ML-r2SCAN gives PuNO4 [P2_1/c] an E(VB) − E(VB−1) in the spin channel of the valence-band maximum of 0.002 eV.
ML-r²SCAN+U predicts that K2Co3P2O8(OH)2 [C2/m] has an E(VB) − E(VB−1) in the spin channel of the valence-band maximum of 0.022 eV.